Output of a DFT surrogate for possibly hypothetical materials (not simulated directly)

Crystal, Functional, Remark, Work of separation W_sep [J/m2]
P63/mmc Hf3Al3C5(0001) on Fm-3m Na2Se(111), ML-r²SCAN+rVV10, this method failed a lab check, 0.63
"fcc Pt (110)/bcc Cs (110), coincidence cell 2", ML-r²SCAN+rVV10, this method failed a lab check, 1.83
"P-4m2 AlInP2(100) [zincblende (110)] on Cmc21 SrBi2Ta2O9(100), fit 2", ML-r²SCAN+rVV10, this method failed a lab check, 1.88
fluorite CaF2 (110)/monoclinic ZrO2 (110), ML-r²SCAN+rVV10, this method failed a lab check, 1.65
"rhombohedral AlF3 (01-12)/half-Heusler VFeSb (110), coincidence cell 2", ML-r²SCAN+rVV10, this method failed a lab check, 0.85
body-centered tetragonal In (101)/orthorhombic Si2N2O (110), ML-r²SCAN+rVV10, this method failed a lab check, 1.20
orthorhombic Sb2S3 (101)/cubic PbTe (111), ML-r²SCAN+rVV10, this method failed a lab check, 0.27
cubic YN (100)/stannite Ag2ZnSnS4 (001), ML-r²SCAN+rVV10, this method failed a lab check, 0.95
orthorhombic Ba2ZnAs2 (010)/cubic AlAs (110), ML-r²SCAN+rVV10, this method failed a lab check, 0.59
hexagonal ZrNi3 (10-11)/rhombohedral CuGaO2 (01-12), ML-r²SCAN+rVV10, this method failed a lab check, 2.32
orthorhombic RuP2 (010)/orthorhombic YF3 (111), ML-r²SCAN+rVV10, this method failed a lab check, 0.55
orthorhombic PbO (100)/trigonal Ta2C (01-11), ML-r²SCAN+rVV10, this method failed a lab check, 0.97
"hexagonal WS2 (0001)/tetragonal BAsO4 (100), coincidence cell 2", ML-r²SCAN+rVV10, this method failed a lab check, 0.15
P63/mmc NiSb(0001) on Fm-3m NaBr(110), ML-r²SCAN+rVV10, this method failed a lab check, 0.69
Im-3m Li(110) on P42/nmc ZrO2(001), ML-r²SCAN+rVV10, this method failed a lab check, 1.52
hexagonal AlN (11-20)/cubic GeTe (111), ML-r²SCAN+rVV10, this method failed a lab check, 0.82